{"formula": "Y2Rh3Si", "sg": "R-3m", "case": "(10-14) surface", "xc": "ML-DFT-r2SCAN", "electron work function [eV]": 3.45}